A fitted model's guesses for materials that may not exist:

We ran ML-DFT-r2SCAN on YHf32Zr7Al40 (P63/mmc, hexagonal) and found that its shear modulus is 87 GPa.

We ran ML-DFT-r2SCAN on ZnCr16Hg3S32 (P321) and found that its shear modulus is 20 GPa.

We ran ML-DFT-r2SCAN on ScZn2Ga (Cmcm, orthorhombic) and found that its shear modulus is 53 GPa.

When LaCuGe3Ir4S (P-4m2, tetragonal) is calculated with ML-DFT-r2SCAN, the shear modulus is 68 GPa.